Provenance: each value below was estimated by a machine-learned model emulating the named method, and none was calculated or measured. Some random noise has been added.

The ML-estimated r2SCAN functional places the segregation energy (negative when the best interface site is more stable than a site inside the semiconductor) for an extra Mn atom between lattice sites at the interface of Si(111) with an overlayer of YSb (rock salt) (remark: an idealized interface) at about -1.5 eV.
Within ML-estimated HSE06, the neutral-interstitial binding energy for the dopant-decorated vacancy Se4V in Si (Fd-3m) after capturing the Ta_i defect comes to 0.7 eV.
Evaluating the separation energy per unit area (after relaxation, impurity kept on the side that minimizes the energy) for the TiAl(101)/AlF3(01-12) (rhombohedral trifluoride structure) junction incorporating Mg at a dose of 4.9e14 cm^-2 (remark: this method failed a lab check: a work of adhesion's change between two substrates) with ML-estimated r2SCAN+rVV10 gives about 0.84 J/m2.
Entry for the Ta_i defect at the interface between amorphous SiO1.22N0.52 and Si(001) (remark: an idealized interface; a learned potential made the glass): ML-estimated r2SCAN best-site segregation energy = about 0.04 eV.
The ML-estimated HSE06 defect-defect binding energy for the Ta interstitial as a nearest neighbour of one Cl atom in an interstitial position in SnO (P4/nmm) (remark: all defects neutral) is about 0.6 eV.
For a system consisting of a single Ta atom replacing Si with Ag substituting for Si as its nearest neighbour in SiGe, ordered as zinc blende (the real alloy is random), the ML-estimated HSE06 neutral complex binding energy is 1.5 eV.
